# Learned estimates of DFT results for materials that may not exist

Task: estimate the ML model of the study of a defect (r²SCAN+rVV10, against HSE06's band edges) result for interstitial H in AlGaSb2 [C2/c] (remark: further charges may be stable).
Answer: defect formation energy for a midgap Fermi level, minimized over the allowed atomic chemical potentials 1.54 eV

Q: What does ML-r²SCAN+rVV10 with HSE06 band edges give for Ba vacancy in BaAg2SnS4 [I222] (in the growth that favours it most) (remark: further charges may be stable)?
A: The formation energy ΔEf with the Fermi level at the center of the bandgap is -0.28 eV.

Task: estimate the ML-r²SCAN with HSE06 band edges result for a N atom occupying a F lattice site in Na₂HfF₆ (sodium hexafluorohafnate(IV)) [P6̄2m] (at the chemical potential limit most favorable to the defect) (remark: further charges may be stable).
Answer: formation energy ΔEf with the Fermi level at the center of the bandgap 2.63 eV

Task: estimate the ML model of the study of a defect (r²SCAN, against HSE06's band edges) result for a Co atom occupying a Ge lattice site in GeTiO₄ [P3₁21] (remark: further charges may be stable).
Answer: defect formation energy for a midgap Fermi level, minimized over the allowed atomic chemical potentials 1.81 eV

Q: What does ML-r²SCAN with HSE06 band edges give for Li on Zn's site in Zn6AlRh(LaO3)6 [R-3] (in the growth that favours it most) (remark: further charges may be stable)?
A: The formation energy ΔEf with the Fermi level at the center of the bandgap is -0.67 eV.

Task: estimate the ML-r²SCAN with HSE06 band edges result for Te on Br's site in Sc2O2IBr [C2/m] (in the growth that favours it most) (remark: further charges may be stable).
Answer: formation energy ΔEf with the Fermi level at the center of the bandgap 1.00 eV

Q: What does an ML model of the study of a defect (r²SCAN, against HSE06's band edges) give for the O vacancy in Hf₅TiS₂O₁₀ [P1̄] (remark: further charges may be stable)?
A: The defect formation energy for a midgap Fermi level, minimized over the allowed atomic chemical potentials is 0.76 eV.

Task: estimate the ML model of the study of a defect (r²SCAN, against HSE06's band edges) result for Ni at an interstitial site in Sr₂Ta₂O₇ (strontium pyrotantalate) [Cmcm] (remark: further charges may be stable).
Answer: defect formation energy for a midgap Fermi level, minimized over the allowed atomic chemical potentials -0.24 eV

Q: What does ML-r²SCAN with HSE06 band edges give for a P atom occupying a S lattice site in CuPt₂S₄ [P2/m] (at the chemical potential limit most favorable to the defect) (remark: further charges may be stable)?
A: The formation energy ΔEf with the Fermi level at the center of the bandgap is 1.32 eV.

Task: estimate the ML-r²SCAN with HSE06 band edges result for interstitial Hf in Ba₂HfO₄ [I4/mmm] (at the chemical potential limit most favorable to the defect) (remark: further charges may be stable).
Answer: formation energy ΔEf with the Fermi level at the center of the bandgap 0.98 eV

Q: What does an ML model of the study of a defect (r²SCAN, against HSE06's band edges) give for Cl at an interstitial site in YMgScO₄ [Pnma] (remark: further charges may be stable)?
A: The defect formation energy for a midgap Fermi level, minimized over the allowed atomic chemical potentials is 4.38 eV.

Task: estimate the ML model of the study of a defect (r²SCAN, against HSE06's band edges) result for interstitial H in Sc2Mo3O12 [Pbcn] (remark: further charges may be stable).
Answer: defect formation energy for a midgap Fermi level, minimized over the allowed atomic chemical potentials 0.04 eV

Q: What does an ML model of the study of a defect (r²SCAN, against HSE06's band edges) give for C on N's site in ThVN3 [Pnma] (remark: further charges may be stable)?
A: The defect formation energy for a midgap Fermi level, minimized over the allowed atomic chemical potentials is 2.07 eV.

Q: What does ML-r²SCAN with HSE06 band edges give for a vanadium atom occupying a Sc lattice site in BaLa₂Sc₂O₇ [P4₂/mnm] (at the chemical potential limit most favorable to the defect) (remark: further charges may be stable)?
A: The formation energy ΔEf with the Fermi level at the center of the bandgap is 0.06 eV.

Q: What does ML-r²SCAN with HSE06 band edges give for a F atom occupying an O lattice site in Zr₃GeO₈ [I4̄2m] (at the chemical potential limit most favorable to the defect) (remark: further charges may be stable)?
A: The formation energy ΔEf with the Fermi level at the center of the bandgap is 0.08 eV.

Task: estimate the ML-r²SCAN with HSE06 band edges result for interstitial O in Ba₅Ga₆O₁₄ [Cmc2₁] (at the chemical potential limit most favorable to the defect) (remark: further charges may be stable).
Answer: formation energy ΔEf with the Fermi level at the center of the bandgap 1.72 eV